Estimates for ideal, clean interfaces

MnS(100) [Fm3̄m] with a Nb(110) [Im3̄m] overlayer by estimated r2SCAN+rVV10 (remark: this method failed a lab check: work of separation) => work of interfacial separation 2.21 J m⁻²
RbCaF₃(110) [Pm3̄m] with a K₂Pt(110) [Fm3̄m] overlayer by estimated r2SCAN+rVV10 => work of interfacial separation 0.61 J m⁻²
Fm-3m GeTe(110) on F-43m AlSb(100) by estimated r2SCAN+rVV10 => work of interfacial separation 0.73 J m⁻²
LiI(100) [Fm3̄m] with a Ta₂C(011̄1) [P3̄m1] overlayer by estimated r2SCAN+rVV10 (remark: this method failed a lab check: work of separation) => work of interfacial separation 0.62 J m⁻²
AlGaAs₂(100) [P4̄m2] [zincblende (110)] with a SrHCl(001) [P4/nmm] overlayer by estimated r2SCAN+rVV10 => work of interfacial separation 0.2 J m⁻²
AlInAs₂(100) [P4̄m2] [zincblende (110)] with a V₈N(110) [P4₂/mnm] overlayer by estimated r2SCAN+rVV10 (remark: this method failed a lab check: work of separation) => work of interfacial separation 2.87 J m⁻²
Fm-3m Au(110) on P63/m Nb3Se4(10-10) by estimated r2SCAN+rVV10 => work of interfacial separation 1.52 J m⁻²
La₂O₃(0001) [P3̄m1] with a TmTl(111) [Pm3̄m] overlayer by estimated r2SCAN+rVV10 (remark: this method failed a lab check: work of separation) => work of interfacial separation 1.44 J m⁻²
SrGa₄(112) [I4/mmm] with a RuAl(100) [Pm3̄m] overlayer by estimated r2SCAN+rVV10 => work of interfacial separation 4.16 J m⁻²
CaBr₂(010) [Pnnm] with a MgAg(110) [Pm3̄m] overlayer by estimated r2SCAN+rVV10 (remark: this method failed a lab check: work of separation) => work of interfacial separation 0.3 J m⁻²
Ta(100) [Im3̄m] with a TaNi₂(112) [I4/mmm] overlayer by estimated r2SCAN+rVV10 => work of interfacial separation 4.86 J m⁻²
ZnSnF₆(011̄2) [R3̄] with a La₂O₃(011̄1) [P3̄m1] overlayer by estimated r2SCAN+rVV10 => work of interfacial separation 0.9 J m⁻²
La₂BiO₂(103) [I4/mmm] with a Pt₂Si(112) [I4/mmm] overlayer by estimated r2SCAN+rVV10 => work of interfacial separation 1.63 J m⁻²
Cr₅B₃(112) [I4/mcm] with a MoB(001) [I4₁/amd] overlayer by estimated r2SCAN+rVV10 => work of interfacial separation 5.25 J m⁻²
NbN(100) [Fm3̄m] with a LaCu₂(101̄1) [P6/mmm] overlayer by estimated r2SCAN+rVV10 => work of interfacial separation 1.84 J m⁻²
YAlO₃(100) [Pnma] with a LiPb(011̄2) [R3̄m] overlayer by estimated r2SCAN+rVV10 (remark: this method failed a lab check: work of separation) => work of interfacial separation 1.32 J m⁻²
NiSi(001) [Pnma] with a LiPd(101̄1) [P6̄m2] overlayer by estimated r2SCAN+rVV10 => work of interfacial separation 2.85 J m⁻²
P42/mnm MgF2(100) on F-43m BN(110) by estimated r2SCAN+rVV10 => work of interfacial separation 0.74 J m⁻²
Ba₂CaWO₆(101) [I4/m] with a Hf(0001) [P6₃/mmc] overlayer by estimated r2SCAN+rVV10 (remark: this method failed a lab check: work of separation) => work of interfacial separation 1.62 J m⁻²
Ba₃SnO(110) [Pm3̄m] with a Ti₂AlC(0001) [P6₃/mmc] overlayer by estimated r2SCAN+rVV10 => work of interfacial separation 1.46 J m⁻²
Mo₂N(100) [I4₁/amd] with a Pd₃Te₂(110) [Cmcm] overlayer by estimated r2SCAN+rVV10 => work of interfacial separation 2.57 J m⁻²
Rh(111) on a Ti-terminated Ti₅Si₃(0001) substrate by estimated r2SCAN+rVV10 (remark: this method has passed no lab check, and failed one on pairs that react) => work of separation (WoS) 5.28 J m⁻²
R-3 MgTiO3(01-12) on C2/c Nb2O5(100) by estimated r2SCAN+rVV10 => work of interfacial separation 2.54 J m⁻²
LiCoO₂(0001) [R3̄m] with a Ti(0001) [P6₃/mmc] overlayer by estimated r2SCAN+rVV10 (remark: this method failed a lab check: work of separation) => work of interfacial separation 2.15 J m⁻²
NbB(010) [Cmcm] with a TiSe(101̄0) [P6₃/mmc] overlayer by estimated r2SCAN+rVV10 => work of interfacial separation 2.6 J m⁻²
TiO₂(101) [P4₂/mnm] with a NbRh₃(111) [Pm3̄m] overlayer by estimated r2SCAN+rVV10 (remark: this method failed a lab check: work of separation) => work of interfacial separation 2.23 J m⁻²
TlBiS₂(101̄4) [R3̄m] with a Ga₄GeO₈(001) [C2/m] overlayer by estimated r2SCAN+rVV10 => work of interfacial separation 0.57 J m⁻²
C(111) [Fd3̄m] with an InF₃(0001) [R3̄c] overlayer by estimated r2SCAN+rVV10 => work of interfacial separation 1.11 J m⁻²
KNdS₂(101̄1) [R3̄m] with an As₂Te₃(001) [C2/m] overlayer by estimated r2SCAN+rVV10 => work of interfacial separation 0.4 J m⁻²
Pmc21 ScAlN2(010) [wurtzite (10-10)] on F-43m TiNiSn(110) by estimated r2SCAN+rVV10 => work of interfacial separation 2.21 J m⁻²
ZrMo₂(110) [Fd3̄m] with a Nb₂GaC(101̄0) [P6₃/mmc] overlayer by estimated r2SCAN+rVV10 => work of interfacial separation 3.52 J m⁻²
Os(101̄0) [P6₃/mmc] with a Pm(0001) [P6₃/mmc] overlayer by estimated r2SCAN+rVV10 => work of interfacial separation 4.1 J m⁻²